Estimates, from a fitted model

For each compound: ML-estimated band gap E_g [eV]; ML-estimated bulk modulus [gigapascals]
S0.1O0.9 4.07 6.7
Sr8.007Ge2.043Bi7.899La0.05Se24 0.71 41.0
Ge0.8Si0.2Te 0.70 35.0
Tl3SbSe4 1.15 20.1
AsPCd 1.40 46.3
K2Se3Si 2.75 16.9
Ga0.6Bi1.4O3 2.92 74
In32Pb6S21 0.95 40.1
Eu2CaGe2S6O 2.27 48.6
Li0.23Zn0.77O [#186] 3.50 122
Cu0.96Fe0.04O 1.49 127
K2LaMgPO6 6.44 83
Bi2Cl18Cs3Gd3 4.21 17.8
K8SiSb4 0.97 17.0
Eu0.97Sr0.03Ga2Se4 2.23 36.1
NbSn0.5In0.5Ir 0.32 171
AgSc0.18Ga0.82O2 2.72 155
K0.9Rb0.1NbSe2O7 3.97 29.3
Ca0.08Sr0.92Y2Se4 2.32 58
Mn0.96Cd0.04Te 1.68 37.6
AgLaSiSe4 2.45 43.0
EuS6 1.70 20.0
In2Zn0.2Cd0.8S4 2.39 76
K2NbCuSe3.96S0.04 2.23 19.3